These calculated values have been blurred a little, so none is exact

Crystal; Space group; Case; Theory; Remark; Result
4H-SiC; P6₃mc, No. 186; vacancy–Ti defect pair (V_C–Ti_Si); approximate HSE06; -; (+1/+2) CTL above the VBM 0.63 eV
AlN; -; Hf–Ga defect pair (Hf_Al–Ga_Al); approximate HSE06; -; E_bind ((Ga_Al–Hf_Al)⁻¹ formed from Ga_Al⁰ + Hf_Al⁻¹, positive means attraction) 0.37 eV
GaAs; -; interstitial P (Pᵢ) diffusion, q = +1; approximate HSE06; -; Em (3D) 0.9 eV
HfO2; Pca21; C on O's site next to Zr on Hf's site; approximate HSE06; "the host may rearrange around C_O–Zr_Hf(+4); C_O–Zr_Hf(+4) may not be converged; the host may rearrange around C_O(+4)"; E_bind ((C_O–Zr_Hf)⁺⁴ formed from C_O⁺⁴ + Zr_Hf⁰, positive means attraction) 0.07 eV